compound	space group	case	theory	remark	result
Mn$_{4}$Mg$_{3}$O$_{14}$	P4$_{2}$/mnm	-	ML-r²SCAN+U+rVV10	-	formation energy -1.73 eV per atom
interface between Bi$_{3}$Fe and amorphous ZrO$_{2}$	-	-	ML-DFT (r2SCAN)	a learned potential made the glass; this method failed a lab check	effective work function 4.36 eV
TaWPd6	Pmm2	(010) surface	ML-RPBE	-	adsorption energy of OOH by RPBE 2.91 eV
As–P–Te–Se glass (16 at.% As, 26 at.% P, 42 at.% Te and 16 at.% Se)	-	-	ML-r²SCAN with HSE06's shift	a learned potential made the glass; this method failed a lab check	estimated Tauc gap 0.77 eV
SrSiF$_{6}$·2H$_{2}$O	P2$_{1}$/c	-	ML-DFT (r2SCAN)	-	electron effective mass 0.56 electron masses
trigonal GeO$_{2}$(10-10)/monoclinic Ba$_{3}$As$_{14}$(010)	-	-	ML-r²SCAN+rVV10	this method failed a lab check	work of separation 1.33 J/m²
BeAs$_{2}$O$_{6}$	I4$_{1}$22	-	ML-r²SCAN+rVV10	-	bulk modulus 100 GPa
Si$_{0.63}$Y$_{0.28}$Al$_{0.09}$O$_{x}$ glass	-	-	ML-DFT (r2SCAN)	a learned potential made the glass	formation energy -3.18 eV/atom